| formula | space group | method | distance to the next valence band [eV] |
|---|---|---|---|
| BaMg<sub>2</sub>O<sub>8</sub>Ta<sub>2</sub> | I4<sub>1</sub>/acd, tetragonal | ML-DFT (r2SCAN) | 0.00 |
| Ca3Th2ZrP6 | C2/m | ML-r2SCAN+rVV10 | 0.00 |
| Zr5Cd9Hg6F50 | R-3m | ML-DFT (r2SCAN) | 0.00 |
| C<sub>5</sub>H<sub>3</sub>NO<sub>3</sub>Se | Pna2<sub>1</sub>, orthorhombic | ML-r2SCAN+rVV10 | 0.00 |